Estimated by a model fitted to DFT

{"compound": "ZnO", "system": "substitutional Nb on the Zn sublattice diffusing with a Zn vacancy with charge +1, wurtzite", "method": "ML-estimated HSE06", "diffusion barrier [eV]": 1.79}
{"compound": "monoclinic ZrO2", "system": "diffusing Na interstitials in charge state +1", "method": "estimated HSE06", "hopping barrier for long-range diffusion [eV]": 2.28}
{"compound": "beta-Si3N4", "system": "nearest-neighbour pair of the Si vacancy and Ga on the N sublattice", "method": "ML-HSE06", "charge-conserving binding energy for Ga_N(+1) + v_Si(0) → Ga_N–v_Si(+1) [eV]": 7.4}
{"compound": "cubic BAs", "space_group": "F-43m", "system": "Mg on the B sublattice directly beside Cd at a site normally held by B", "method": "surrogate HSE06", "neutral binding energy [eV]": 0.57}
{"compound": "SiC", "space_group": "F-43m", "system": "vanadium migration by the interstitial mechanism, 3C, charge +3", "method": "ML-r2SCAN meta-GGA", "migration barrier [eV]": 2.89}
{"compound": "diamond cubic Si", "space_group": "Fd-3m", "system": "indium on the silicon site paired with substitutional zinc on the silicon sublattice", "method": "estimated HSE06", "complex binding energy for total charge -1 [eV]": 1.09}
{"compound": "cuprite (Cu2O)", "system": "Ca on the Cu sublattice as a nearest neighbour of the S-on-O substitution", "method": "ML-estimated HSE06", "binding energy for Ca_Cu(-1) + S_O(0) → Ca_Cu–S_O(-1) [eV]": -0.01}
{"compound": "alpha-quartz SiO2", "system": "extra Cu atom between lattice sites with substitutional Lu on the Si site as its nearest neighbour", "method": "ML-predicted HSE06", "remark": "shallow levels aren't counted", "+2/+1 ionization level above the VBM [eV]": 0.22}